At the ML-r²SCAN with HSE06's shift level, a-Al0.46Ge0.37Pb0.17O1.6 (remark: a learned potential made the glass; this method failed a lab check) shows a predicted Tauc gap of 4.45 eV. According to ML-DFT (r2SCAN), GdBiTi6O16 (space group I-4m2) has a predicted band gap of 1.55 eV. According to ML-HSE06 with spin–orbit coupling, the ZnxCd1−xSe (x = 0.25)/InxAl1−xAs (x = 0.3125) interface (substrate: Al0.625Ga0.375As(001)) (remark: this method failed a lab check) has a hole barrier from the first layer into the second of -0.49 eV. At the ML-r²SCAN with HSE06 band edges level, Zr2Si on AlSb(001) (remark: this method failed a lab check) shows an electron barrier of 0.95 eV. According to ML-HSE06 with spin–orbit coupling, the In0.375Ga0.625As0.8125P0.1875/InP interface (substrate: GaAs(001)) (remark: this method failed a lab check) has a hole barrier from the first layer into the second of 0.34 eV. At the ML-r²SCAN with HSE06 band edges level, lutetium-site zirconium in TaLuO4 (space group P2/c) (remark: further charges may be stable) shows a transition level above valence band (+1/0) of 4.90 eV. According to ML-DFT (r2SCAN), AlScCs2Si2Se8 (space group C2) has a predicted band gap of 2.44 eV. At the ML-DFT (r2SCAN) level, the (01-11) surface of TiFeMg (space group P-3m1) shows a work function of 3.61 eV. According to ML-r²SCAN with hybrid band edges, the 4H-SiC/amorphous Al0.8Si0.2O0.64N0.64 interface (remark: a learned potential made the glass; this method failed a lab check) has an electron barrier of 0.82 eV. At the ML-r²SCAN+rVV10 level, Hg2GeO4 (space group Fddd) shows an electron effective mass of 0.33 m_e. At the ML-DFT (r2SCAN) level, the (10-14) facet of RhLiS2 (space group R-3m) shows an ionization potential of 5.00 eV. At the ML-hybrid DFT (HSE06) level, oxygen-site carbon in Mo4Y2O15 (space group P2_1/c) (remark: further charges may be stable) shows a transition level above valence band (+1/0) of 3.46 eV. According to ML-DFT (r2SCAN), the (111) facet of ZrFe2InB4 (space group Pmmm) has a work function of 4.32 eV. At the ML-RPBE level, the (001) facet of InPtDy (space group Pnma) shows an adsorption energy of N by RPBE of -0.44 eV. At the ML-r²SCAN+U level, Cu19CoO20 (space group P4/mmm) shows a predicted band gap of 0.51 eV. At the ML-r²SCAN with HSE06 band edges level, a hydrogen vacancy in Mn2P2O7·2H2O (space group P-1) (remark: further charges may be stable) shows a transition level above valence band (0/-1) of 1.52 eV. According to ML-DFT (r2SCAN), Li2CeCoH8 (space group P-3m1) has a static dielectric constant of 14.3. According to ML-DFT (r2SCAN), TiSiN2 (space group P4/mmm) has a plasma frequency of 6.63 eV. According to ML-hybrid DFT (HSE06), C9H14N3O10S3Lu (space group P-1) has a predicted band gap of 4.59 eV. At the ML-hybrid DFT (HSE06) level, the (010) facet of Rh2BaO4 (space group C2/m) (from the bulk band edges) shows an ionization potential of 4.29 eV. According to ML-DFT (r2SCAN), Cd2SrBaO2Se2 (space group P3m1) has a hole mass of 1.18 m_e. According to ML-r²SCAN+U, Li2AsO3 (space group Cmmm) has an electron effective mass of 1.04 m_e. At the ML-hybrid DFT (HSE06) level, Si9O17 (space group P3_1) shows an electronic permittivity of 2.46. According to ML-r²SCAN+rVV10, Al2AsSCl (space group Pmm2) has a predicted band gap of 2.27 eV.